Surrogate-model predictions

With ML-HSE06, we obtain for the Vac_Hf-W_Hf associate in o-HfO₂ (space group Pca2₁) (remark: shallow levels aren't counted) a (5-/8-) transition level above the valence band of 5.62 eV.
With estimated HSE06, we obtain for the La_Cd-Hf_Cd associate in CdTe (remark: shallow levels aren't counted) a (3+/1+) transition level above the valence band of 1.21 eV.
With ML-predicted r²SCAN, we obtain for the Ta–vacancy pair moving on the Zn sublattice in ZnS (space group F4̄3m) (zinc-blende, charge state -1) a migration barrier of 1.75 eV.
With ML-HSE06, we obtain for P on S's site next to Sc on Mo's site in 2H-MoS2 (space group P63/mmc) a binding energy Eb (P_S¹⁻ + Sc_Mo¹⁻ ⇌ (P_S–Sc_Mo)²⁻, positive = bound) of -0.48 eV.
Calculations on the Beᵢ-Cl_O associate in monoclinic ZrO₂ with surrogate HSE06 (remark: shallow levels aren't counted) yield a (0/1-) acceptor level above the valence band of 4.86 eV.
Calculations on Si on In's site next to interstitial K in zinc-blende InP (space group F-43m) with estimated HSE06 yield a binding energy Eb (Si_In¹⁺ + Kᵢ¹⁺ ⇌ (Si_In–Kᵢ)²⁺, positive = bound) of -0.33 eV.
With surrogate HSE06, we obtain for the Al_Si-Al_C associate in 4H-SiC a binding energy Eb (Al_C²⁺ + Al_Si⁰ ⇌ (Al_C–Al_Si)²⁺, positive = bound) of 1.5 eV.
With ML-predicted HSE06, we obtain for the Si_Cu-C_O associate in cuprite (Cu₂O) (remark: shallow levels aren't counted) a (0/1-) acceptor level above the valence band of 1.41 eV.